Formula & Space group & Theory & L* value \\
\hline
Ti6CrBi6RhS4 & P3 & ML-DFT-r2SCAN & 76.9 \\
In$_{9}$Ag$_{3}$Sr & C2/m, monoclinic & ML-DFT-r2SCAN & 91.3 \\
Fe$_{6}$Sc$_{2}$C & P4/mmm, tetragonal & ML-DFT-r2SCAN & 77.1 \\
ZnV$_{24}$P$_{2}$ & R3c, rhombohedral & ML-DFT-r2SCAN & 81.6 \\
IrYC & P4$_{2}$/mmc, tetragonal & ML-DFT-r2SCAN & 73.8 \\
Sc4Os7Sn6 & Im-3m & ML-DFT-r2SCAN & 74.7 \\
PdGa$_{5}$ & Cmmm, orthorhombic & ML-DFT-r2SCAN & 91.4 \\
GaScHf & P$\bar{6}$m2, hexagonal & ML-DFT-r2SCAN & 76.8 \\
ZrHf$_{3}$As$_{4}$ & P6$_{3}$/mmc, hexagonal & ML-DFT-r2SCAN & 76.0 \\
Au2RhAl & P4/mmm & ML-DFT-r2SCAN & 78.3 \\
Al$_{4}$Ni$_{2}$Sc$_{3}$ & C2/m, monoclinic & ML-DFT-r2SCAN & 76.4 \\
Zr$_{3}$Pd$_{3}$AsGa$_{2}$ & Amm2, orthorhombic & ML-DFT-r2SCAN & 77.2 \\
Mo$_{2}$NbZr$_{2}$Hf$_{4}$ & P$\bar{1}$, triclinic & ML-DFT-r2SCAN & 79.0 \\
CrS$_{4}$ & P4/mcc, tetragonal & ML-r2SCAN+rVV10 & 62.9 \\
Pt$_{2}$Sb$_{4}$P$_{3}$Ge & P4mm, tetragonal & ML-DFT-r2SCAN & 81.2 \\
ZnPd$_{2}$NiSn$_{4}$ & R$\bar{3}$m, rhombohedral & ML-DFT-r2SCAN & 84.6 \\